# Estimates from a network trained on simulations for materials that may not exist (not calculations)

HfIn7Ni5Ge4 (space group P42/mmc) | ML-DFT-r2SCAN | permittivity at 633 nm (ε1) -3.8
Bi8S3SiTe3 (space group Cmmm, #65) | ML-r2SCAN+rVV10 | permittivity at 633 nm (ε1) 5.9
LiPdScSe3 (space group P21/m) | ML-DFT-r2SCAN | permittivity at 633 nm (ε1) 9.6
Cl2PaTe2 (space group C2/m, #12) | ML-r2SCAN+rVV10 | permittivity at 633 nm (ε1) 3.0